Machine-learning estimates, not calculations

Crystal & Theory & Remark & Ideal work of separation [J/m2] \\
\hline
tetragonal KN$_3$(112)/orthorhombic SiS$_2$(010) interface & ML-predicted r2SCAN+rVV10 & - & 0.21 \\
cubic ZnS(111)A/trigonal CaI$_2$(0001) interface & ML-predicted r2SCAN+rVV10 & - & 0.18 \\
Pmmn Ag3Sn(100) on R-3m MoB2(10-14) & ML-predicted r2SCAN+rVV10 & - & 2.19 \\
monoclinic TaSb$_2$(20-1)/hexagonal AlN(11-20) interface & ML-predicted r2SCAN+rVV10 & this method failed a lab check: work of separation & 0.89 \\
body-centered tetragonal In(110)/TaN(10-10) [P-6m2] interface & ML-predicted r2SCAN+rVV10 & - & 1.08 \\
hexagonal Ru(0001)/cubic KBr(100) interface & ML-predicted r2SCAN+rVV10 & this method failed a lab check: work of separation & 0.53 \\
P-62m Pt2Ge(11-21) on P63/mmc MoSe2(0001) & ML-predicted r2SCAN+rVV10 & this method failed a lab check: work of separation & 0.64 \\
cubic DyH$_2$(110)/rhombohedral Ga$_2$O$_3$(01-12) interface & ML-predicted r2SCAN+rVV10 & this method failed a lab check: work of separation & 2.05 \\